Estimates, from a fitted model

For each compound: ML-estimated formation enthalpy [eV per atom]; ML-estimated highest Γ-point phonon frequency [cm⁻¹]
B3Co | -0.19, 963
Ag3As | 0.03, 164
Li8SiSe6 (P63cm) | -1.3, 503
H5O3 | -1.0, 3771
TlBr3 | -0.58, 220
Fe1.13Cr0.87O3 (R-3c) | -2.0, 670
Zn2N6 | 0.43, 2159
Hf3Mo7 (Im-3m) | -0.10, 303
V2Y | 0.04, 276
Tm2Ni2Ga | -0.61, 245
Ho2O2Te | -3.3, 491
Ag7AsO6 (P213) | -0.53, 670
Rb2NaLuCl6 | -2.4, 285
GaO | -2.0, 635
CoO6 | -0.30, 1198
CdTe3 | -0.19, 170